Surrogate-model predictions

With surrogate r2SCAN+rVV10, we obtain for a film of Fm-3m strontium sulfide (100) on I41/a strontium molybdate (001) an ideal work of separation (W_sep) of 0.4 J m-2.
Calculations on a film of Fd-3m NdPt2(110) on R-3m LiPb(01-12) with surrogate r2SCAN+rVV10 yield an ideal work of separation (W_sep) of 1.9 J m-2.
Calculations on a film of P4/nmm bismuth oxyiodide (001) on I4/mcm Ba3TiS5(001) with surrogate r2SCAN+rVV10 yield an ideal work of separation (W_sep) of 0.3 J m-2.
Calculations on a film of I-43d Cu15Si4(100) on Fm-3m strontium sulfide (100) with surrogate r2SCAN+rVV10 (remark: this method failed a lab check: work of separation) yield an ideal work of separation (W_sep) of 1 J m-2.
With surrogate r2SCAN+rVV10, we obtain for a film of Pm-3m MgPd(100) on Fd-3m zinc aluminate (110) (remark: this method failed a lab check: work of separation) an ideal work of separation (W_sep) of 1.6 J m-2.
Calculations on a film of Imm2 Cu2SnTe3(101) on R-3m Ge4As2Te7(0001) with surrogate r2SCAN+rVV10 (remark: this method failed a lab check: work of separation) yield an ideal work of separation (W_sep) of 0.5 J m-2.
Calculations on a film of Fm-3m aluminum(111) on P6/mmm LaZn5(11-21) with surrogate r2SCAN+rVV10 yield an ideal work of separation (W_sep) of 2 J m-2.
Calculations on a film of P4/mmm CoPt(100) on Fm-3m gold(110) with surrogate r2SCAN+rVV10 yield an ideal work of separation (W_sep) of 3.1 J m-2.
Calculations on a film of I-42d copper indium diselenide (101) on Fd-3m germanium(100) with surrogate r2SCAN+rVV10 yield an ideal work of separation (W_sep) of 1 J m-2.
With surrogate r2SCAN+rVV10, we obtain for a film of Pna21 magnesium silicon nitride (010) on P63mc aluminum nitride (10-10) an ideal work of separation (W_sep) of 2 J m-2.
Calculations on a film of Pm-3m TbHg(111) on I4/mmm titanium trialuminide (001) with surrogate r2SCAN+rVV10 yield an ideal work of separation (W_sep) of 2.6 J m-2.
Calculations on strontium(111)/lanthanum oxybromide (001) (matlockite structure) with surrogate r2SCAN+rVV10 (remark: this method failed a lab check: a work of adhesion's change between two substrates) yield a separation work of 0.4 J m-2.
With surrogate r2SCAN+rVV10, we obtain for a film of P63/mmc magnesium(0001) on Fm-3m silver(110) an ideal work of separation (W_sep) of 1.8 J m-2.
Calculations on a film of Pm-3m ThRh3(100) on Fm-3m Co2MnGe(110) with surrogate r2SCAN+rVV10 yield an ideal work of separation (W_sep) of 4.4 J m-2.
Calculations on I4/mmm Pt2Si(100) on R-3m KYS2(10-14) with surrogate r2SCAN+rVV10 (remark: this method failed a lab check: work of separation) yield an ideal work of separation (W_sep) of 1 J m-2.
With surrogate r2SCAN+rVV10, we obtain for a film of Fm-3m thorium mononitride (111) on Fm-3m Co2MnSi(111) an ideal work of separation (W_sep) of 4.1 J m-2.
Calculations on a film of P63/mmc SrIn2P2(0001) on R-3m barium hexafluorogermanate (11-20) with surrogate r2SCAN+rVV10 yield an ideal work of separation (W_sep) of 0.4 J m-2.
Calculations on a film of Fd-3m LiZn(110) on Fm-3m copper(111) with surrogate r2SCAN+rVV10 yield an ideal work of separation (W_sep) of 2.7 J m-2.
Calculations on a film of I4/mmm protactinium(101) on I41/a calcium tungstate (001) with surrogate r2SCAN+rVV10 (remark: this method failed a lab check: work of separation) yield an ideal work of separation (W_sep) of 3 J m-2.
Calculations on I41/a SrWO4(112) on P41212 TeO2(110) with surrogate r2SCAN+rVV10 yield an ideal work of separation (W_sep) of 0.6 J m-2.
Calculations on R-3c Zr3O(10-11) on P-3m1 NiTe2(0001) with surrogate r2SCAN+rVV10 yield an ideal work of separation (W_sep) of 2.4 J m-2.
Calculations on a film of Pm-3m ScRh3(110) on P-3m1 tantalum hemicarbide (01-11) with surrogate r2SCAN+rVV10 yield an ideal work of separation (W_sep) of 4.9 J m-2.
With surrogate r2SCAN+rVV10, we obtain for a film of C2/m Ta2Te3(20-1) on Fm-3m magnesium sulfide (100) (remark: this method failed a lab check: work of separation) an ideal work of separation (W_sep) of 0.3 J m-2.
With surrogate r2SCAN+rVV10, we obtain for Fd-3m Fe3O4(110) on I41md NbP(001) an ideal work of separation (W_sep) of 3.1 J m-2.